Estimated by a model fitted to DFT

surrogate r²SCAN+rVV10 gives I4/mmm MoSi2(001) on Pm-3m TiRu(111) a separation work of 4.95 J/m2.
surrogate r²SCAN+rVV10 gives a film of Lu(0001) on RuB2(100) a separation work of 4.26 J/m2.